At the ML-PBEsol with spin–orbit coupling level, Sc3In3Ag2Pd7Au3 in P4/n shows a resistivity at 300 K of 20.4 μΩ cm.
According to ML-DFT (PBEsol), Sc$_2$CoNiGeP in Fmm2, orthorhombic has a resistivity at 300 K of 60 μΩ cm.
At the ML-r2SCAN meta-GGA level, Rh$_3$Te$_4$ in R$\bar{3}$m, rhombohedral shows a resistivity at 300 K of 34.3 μΩ cm.
At the ML-r2SCAN meta-GGA level, Ba21Sr3In16Pt16 in I-42m shows a resistivity at 300 K of 149 μΩ cm.